Values estimated by a neural network for possibly hypothetical materials (not calculations)

IrNb4S8 (P63/mmc, #194) by ML-optB86b-vdW → predicted energy gap 0.00 eV
ZnSnMo2O6 (R3) by ML-r²SCAN+U → predicted energy gap 1.95 eV
BaAl6Sn4Ge2Pt28 (P2/m, #10) by ML-DFT-r2SCAN → predicted energy gap 0.00 eV
Y5Co (C2/m) by ML-DFT-r2SCAN → predicted energy gap 0.00 eV
KNb2IBr5ClO2 (P1, #1) by ML-r²SCAN+rVV10 → predicted energy gap 1.66 eV
SrGa2Si3 (Pnma, #62) by ML-DFT-r2SCAN → predicted energy gap 0.00 eV
Ba4Cu3Mg2P5 (P63/mmc, #194) by ML-DFT-r2SCAN → predicted energy gap 0.14 eV
YIrAl4 (Cmcm, #63) by ML-r²SCAN+rVV10 → predicted energy gap 0.00 eV
Ba3Au2 (R-3, #148) by ML-DFT-r2SCAN → predicted energy gap 0.00 eV
WSi2N4 (P-6m2, #187) by ML-DFT-r2SCAN → predicted energy gap 2.04 eV
Sc3Sn5Pd2Pt7Au6 (Cm, #8) by ML-DFT-r2SCAN → predicted energy gap 0.00 eV
LiGeN (P63mc, #186) by ML-r²SCAN+rVV10 → predicted energy gap 2.22 eV
YbGa2Ge8Mo4Pd7Rh2 (C2/m) by ML-DFT-r2SCAN → predicted energy gap 0.00 eV
Pd2Pb2Sb3P (C2, #5) by ML-r²SCAN+rVV10 → predicted energy gap 0.00 eV
Na2Te5Br2Cl8 (P2/c, #13) by ML-r²SCAN+rVV10 → predicted energy gap 1.20 eV
Y2CoNi9 (Cmmm, #65) by ML-DFT-r2SCAN → predicted energy gap 0.00 eV